Rough figures, taken from calculations and perturbed at random.

System: N migration by the interstitial mechanism in Ta (Im-3m, bcc); functional: approximate DFT-r2SCAN; 3D migration barrier: 1.4 eV.
If you need the E_seg relative to the bulk for a-Ti0.50Si0.50/Si (contact sample 23, dopant: B_Si, plane 2, site 1, NN: 4 Si), approximate r²SCAN (VASP, unrelaxed, k points: 2) gives -0.60 eV.
In this work, the pair binding energy (positive means attraction) for E_F at the CBM for the Sn_Zn–H_i center in zinc oxide at the approximate DFT-HSE06 level is 1.03 eV.
The entry for Cmcm SnSe(111) on P-3m1 TiS2(0001) records the approximate r²SCAN+rVV10 with HSE06 band edges conduction band offset ΔE_c (positive if lower in TiS2) as about 0.39 eV.
Result for CuAu(101) on MoO2(−101) (tugarinovite structure), approximate r²SCAN+rVV10 level, interfacial work of separation: about 0.87 J m⁻².
In approximate DFT-HSE06, the migration barrier within the (0 0 1) plane associated with vacancy-mediated sulfur diffusion on the oxygen sublattice in hexagonal lanthanum oxide (q = 0) (remark: At the highest saddle the closed shell isn't the lowest electronic state; In r2SCAN a state with 2 unpaired electrons is lower at the lowest form or the saddle, and no path was calculated in it) is 3.25 eV.
Approximate DFT-r2SCAN | substitutional Sn on the Ga or In site at the In0.5Ga0.5P/GaAs(001) heterointerface (incorporated dose: 1.56x10^14 at/cm2) | segregation energy E_seg from the In0.5Ga0.5P interior | about -0.13 eV
Approximate r²SCAN+rVV10 with HSE06 band edges puts the valence band offset ΔE_v (positive if lower in WSeTe) for a WSeTe/platinum ditelluride van der Waals heterostructure (remark: this method failed a lab check: barrier for holes) at 0.38 eV.
Property: segregation energy E_seg from the In0.5Al0.5P interior; system: tin incorporated on aluminum, gallium or indium sites at the interface between In0.5Al0.5P and the In0.5Ga0.5P(001) substrate (incorporated dose: 0.78x10^14 at/cm2); approximate DFT-r2SCAN value: -0.10 eV.
Evaluating the 3D migration barrier for H_i migration in zinc blende boron nitride (q = +1) with approximate DFT-HSE06 gives about 0.76 eV.
We consider a lanthanum oxybromide/bismuth telluroiodide van der Waals heterostructure, for which the approximate r²SCAN+rVV10 with HSE06 band edges conduction band offset ΔE_c (positive if lower in BiTeI) is 2.53 eV.
The entry for the Y_La–Y_La center in hexagonal lanthanum oxide records the approximate DFT-HSE06 pair binding energy (positive means attraction) for neutral defects as -0.1 eV.
System: a PtSn4 contact on SiGe(100) (remark: this method failed its lab check); functional: approximate r²SCAN with HSE06 band edges; E_c − E_F at the interface: about 1.1 eV.
Method: approximate DFT-r2SCAN; property: site energy w.r.t. the main interface site (substitutional, 1st Si atomic layer); structure: Al_Ge or Al_Si at the Si0.5Ge0.5/Si(110) interface (incorporated dose: 1.19x10^14 at/cm2) (remark: the alloy is an ordered stand-in); value: about 0.08 eV.
